Machine-learning estimates, not calculations

compound  theory  remark  separation work [J m⁻²]
P4/mbm Ta3B2(100) on Fd-3m TiW(100) [bcc (100)]  surrogate r2SCAN+rVV10  -  5.6
Im-3m K(110) on Pm-3n Nb3Te(110)  surrogate r2SCAN+rVV10  -  0.9
PdCoO2(01-15) (R-3m)/K2PtCl4(001) (P4/mmm) interface  surrogate r2SCAN+rVV10  this method failed a lab check: work of separation  0.8
LaTe(100) (Fm-3m)/Ti2InN(10-10) (P63/mmc) interface  surrogate r2SCAN+rVV10  -  1
TaNi2(001) (I4/mmm)/Pt2Ge3(100) (Pnma) interface  surrogate r2SCAN+rVV10  -  3.6
CrB4(001) (Pnnm)/CaMg2Bi2(0001) (P-3m1) interface  surrogate r2SCAN+rVV10  this method failed a lab check: work of separation  1.6
NaAlF4(010) (Cmcm)/BaMoO4(101) (I41/a) interface  surrogate r2SCAN+rVV10  -  0.6
MgGeP2(001) (I-42d)/BaTiO3(11-20) (R3m) interface  surrogate r2SCAN+rVV10  -  1.2
MgGeN2(010) (Pna21)/Sr2Sn(100) (Pnma) interface  surrogate r2SCAN+rVV10  -  1.1
R-3m Bi(0001) on I4/mcm CuAl2(101)  surrogate r2SCAN+rVV10  -  0.8
P213 OsSi(100) on P-3m1 Sm2O2S(0001)  surrogate r2SCAN+rVV10  -  2
YCo5(11-21) (P6/mmm)/CaBr2(010) (Pnnm) interface  surrogate r2SCAN+rVV10  this method failed a lab check: work of separation  0.7
OsSb2(010) (Pnnm)/BAs(111)B (F-43m) interface  surrogate r2SCAN+rVV10  -  2.2
Ni3Si(100) (Pm-3m)/ScS(100) (Fm-3m) interface  surrogate r2SCAN+rVV10  -  2.7
IrGe4(10-10) (P3121)/SrS2(100) (I4/mcm) interface  surrogate r2SCAN+rVV10  this method failed a lab check: work of separation  1.1
Li2O(111) (Fm-3m)/LaAlO3(0001) (R-3c) interface  surrogate r2SCAN+rVV10  -  0.9
YCu5(11-21) (P6/mmm)/SrCaSi(001) (Pnma) interface  surrogate r2SCAN+rVV10  this method failed a lab check: work of separation  1.7
Ti(10-10) (P63/mmc)/LaZn5(10-10) (P6/mmm) interface  surrogate r2SCAN+rVV10  -  3.4
Fm-3m Pd(100) on Pnma CaSnO3(010)  surrogate r2SCAN+rVV10  this method failed a lab check: work of separation  1.9
Zr5Al3C(10-11) (P63/mcm)/InAs(110) (F-43m) interface  surrogate r2SCAN+rVV10  this method failed a lab check: work of separation  2
YSi2(001) (I41/amd)/NdTe(100) (Fm-3m) interface  surrogate r2SCAN+rVV10  -  1.2
DyH2(111) (Fm-3m)/GdTaO4(001) (P2/c) interface  surrogate r2SCAN+rVV10  this method failed a lab check: work of separation  1.3
TbMg(110) (Pm-3m)/Ni3Ge(100) (Pm-3m) interface  surrogate r2SCAN+rVV10  -  3.7
P63/mmc MoSe2(0001) on R-3m RbTbSe2(0001)  surrogate r2SCAN+rVV10  -  0.3
Fd-3m LaPt2(111) on R-3m Ba3P2O8(0001)  surrogate r2SCAN+rVV10  this method failed a lab check: work of separation  1.4
Y5Ge3(0001) (P63/mcm)/WN(0001) (P-6m2) interface  surrogate r2SCAN+rVV10  -  4.5
P63/mmc MnAs(10-11) on Fm-3m MgO(100)  surrogate r2SCAN+rVV10  this method failed a lab check: work of separation  0.6
Pm-3m SrTl(110) on Fd-3m SrPd2(110)  surrogate r2SCAN+rVV10  -  2
Nb5N6(0001) (P63/mcm)/Cu(100) (Fm-3m) interface  surrogate r2SCAN+rVV10  -  2.2
PtO2(010) (Pnnm)/GaAs(110) (F-43m) interface  surrogate r2SCAN+rVV10  -  2.1
P4/mmm CoPt(001) on Pm-3m TbHg(111)  surrogate r2SCAN+rVV10  -  3.9
Ti2AlC(0001) (P63/mmc)/ZnSb(010) (Pbca) interface  surrogate r2SCAN+rVV10  this method failed a lab check: work of separation  3